{"compound": "Ba2LaInSe5", "space_group": "Cmc21", "method": "ML-r2SCAN and r2SCAN+rVV10", "static dielectric constant κ": 14.0}
{"compound": "Rb2Bi2(SO3)3Cl2", "space_group": "Cm", "method": "ML-DFT (r2SCAN)", "static dielectric constant κ": 19.3}
{"compound": "Ba3Cu3Sc3InO12", "space_group": "I222", "method": "ML-r2SCAN and PBEsol+U", "static dielectric constant κ": 21.1}
{"compound": "Sr6HoCoSbP4", "space_group": "Imm2", "method": "ML-DFT (r2SCAN)", "static dielectric constant κ": 18.0}
{"compound": "Sm2Ti3O9", "space_group": "P-3c1", "method": "ML-r2SCAN and HSE06", "static dielectric constant κ": 120}
{"compound": "TeMo2O8", "space_group": "P-1", "method": "ML-PBEsol+U", "static dielectric constant κ": 29.8}
{"compound": "Li6NBr3", "space_group": "Fm-3m", "method": "ML-DFT (r2SCAN)", "static dielectric constant κ": 8.7}
{"compound": "Ti3Si5Sn2W5O30", "space_group": "Imm2", "method": "ML-r2SCANh", "static dielectric constant κ": 23.8}
{"compound": "GaF3", "space_group": "R-3c", "method": "ML-DFT (r2SCAN)", "static dielectric constant κ": 6.13}
{"compound": "GdSc14TiO24", "space_group": "P1", "method": "ML-DFT (r2SCAN)", "static dielectric constant κ": 17.0}
{"compound": "Y2Ti4RuO12", "space_group": "P1", "method": "ML-r2SCAN and PBEsol", "static dielectric constant κ": 33.3}
{"compound": "Zn2Cd4As3Br3", "space_group": "Pmma", "method": "ML-HSEsol", "static dielectric constant κ": 10.8}
{"compound": "AuBSe2", "space_group": "I-42d", "method": "ML-r2SCANh", "static dielectric constant κ": 12.3}
{"compound": "CsCuHfSe3", "space_group": "Cmcm", "method": "ML-r2SCAN+rVV10", "static dielectric constant κ": 37.9}
{"compound": "BaP3O8", "space_group": "P21/m", "method": "ML-PBEsol+U", "static dielectric constant κ": 7.5}
{"compound": "Na5Mn2SbO12", "space_group": "P-1", "method": "ML-r2SCAN+U, with HSE06's ε∞", "static dielectric constant κ": 9.3}
{"compound": "Ca4As2Te", "space_group": "I-42d", "method": "ML-r2SCAN and r2SCAN+rVV10", "static dielectric constant κ": 17.6}
{"compound": "Ag2Bi4SeO9", "space_group": "P21/c", "method": "ML-DFT (r2SCAN)", "static dielectric constant κ": 26.7}
{"compound": "CsCr(CO3)2", "space_group": "R-3", "method": "ML-r2SCAN+U, with HSE06's ε∞", "static dielectric constant κ": 6.7}
{"compound": "LiCrSnS4", "space_group": "C2/m", "method": "ML-r2SCAN and PBEsol+U", "static dielectric constant κ": 13.0}
{"compound": "Cs2Na3Ag5F30", "space_group": "R3", "method": "ML-r2SCAN+U and HSE06", "static dielectric constant κ": 5.18}
{"compound": "NaPaO3", "space_group": "Pm-3m", "method": "ML-r2SCAN, with HSE06's ε∞", "static dielectric constant κ": 30.0}
{"compound": "Ca3Mg2Cu5Br18Cl12", "space_group": "I4mm", "method": "ML-PBEsol+U", "static dielectric constant κ": 11.6}
{"compound": "Ba2PtSe", "space_group": "R-3m", "method": "ML-r2SCAN+rVV10", "static dielectric constant κ": 17.0}